At the ML-r2SCAN with hybrid band edges level, the GaN–a-Lu₀.₈La₀.₂O₁.₅ interface (remark: a learned potential made the glass; this method failed a lab check) shows an electron barrier of 1.45 eV.
According to ML-r²SCAN, a (111)-oriented orthorhombic AlRh₃Tc₄Zn₈ surface [Cmcm, orthorhombic] has a work function of 4.46 eV.
At the ML-HSE06 with spin–orbit coupling level, Al₀.₇₅Ga₀.₂₅As₀.₁₈₇₅Sb₀.₈₁₂₅/Zn₀.₁₈₇₅Mg₀.₈₁₂₅Se, pseudomorphic on InP(001) (remark: this method failed a lab check) shows a hole barrier from the first layer into the second of 2.18 eV.
At the ML-r2SCAN+rVV10 with HSE06 band edges level, Ni (111) bonded to LaScO₃ (100) shows an electron barrier of 2.43 eV.
At the ML-r2SCAN with HSE06 band edges level, a Ru substitutional on Zn (Ru_Zn) in tetragonal BeP₄Si₂Zn [I4̄, tetragonal] (under the most favorable growth conditions for the defect) (remark: further charges may be stable) shows a formation energy with Fermi level in mid gap of 1.98 eV.
At the ML-r2SCAN+rVV10 with HSE06 band edges level, a ZrS (001) [P4/nmm] contact to HfO₂ (001) [P4₂/nmc] (remark: this method failed a lab check) shows an electron barrier of 1.19 eV.
At the ML-r2SCAN+rVV10 with HSE06 band edges level, Tl (0001) bonded to MgF₂ (110) shows an electron barrier of 2.09 eV.
According to ML-r²SCAN, a ZnSi/a-Al₂O₃ stack (remark: a learned potential made the glass; this method failed a lab check) has an effective work function of 4.00 eV.
According to ML-RPBE, the (112) surface of CaRh3P [I4mm] has an adsorption energy of H by RPBE of -0.69 eV.
According to ML-r2SCAN+rVV10, amorphous La61W39 oxide (remark: a learned potential made the glass) has a formation energy of -3.14 eV/atom.
According to ML-r2SCAN+rVV10 with HSE06 band edges, Be(0001) on ZrO2(001) (tetragonal zirconia structure) has an electron barrier of 1.12 eV.
According to ML-r²SCAN, amorphous Sc₁₁Ta₇₂Y₁₇ alloy (remark: a learned potential made the glass) has a density of 11.88 g/cm³.
At the ML-r2SCAN+rVV10 with HSE06 band edges level, P63/mmc Ti2AlN(10-10) on Pa-3 MgTe2(100), fit 2 (remark: this method failed a lab check) shows an electron barrier of 0.85 eV.
At the ML-r²SCAN level, Ba5Mg2Sn3Pt5 [R3m] shows a formation energy of -0.83 eV per atom.
According to ML-r²SCAN, trigonal strontium fluorotitanate [P312, trigonal] has a mean electron effective mass of 28 electron masses.
According to ML-HSE06, ZrMo2O8 [P4/mnc] has an estimated band gap of 4.13 eV.